Surrogate-model predictions

Compound, Functional, Remark, Separation work [J/m2]
Pnma SrNbO₃(101)/P6₃/mcm Zr₅Si₃(101̄0), ML-predicted r²SCAN+rVV10, -, 3.03
Pnma ZrPtGe(100)/Pbcn Mo₂C(010), ML-predicted r²SCAN+rVV10, -, 4.6
Fm3̄m YN(100)/Cmce Bi₂TeO₆(010), ML-predicted r²SCAN+rVV10, -, 1.85
Fd3̄m LuRh₂(110)/I4̄2d CuAlTe₂(110), ML-predicted r²SCAN+rVV10, this method failed a lab check: work of separation, 2.19
Pbcn W2C(010) on I-42d AgAlSe2(101), ML-predicted r²SCAN+rVV10, this method failed a lab check: work of separation, 2.32
Pm3̄m CuAu₃(110)/Fm3̄m Pd(110), ML-predicted r²SCAN+rVV10, -, 3.98
R3̄m As(0001)/Pm3̄m Ti₃AlC(111), ML-predicted r²SCAN+rVV10, -, 2.43
P6/mmm YSi₂(101̄1)/Cmcm SrSn(111), ML-predicted r²SCAN+rVV10, -, 1.13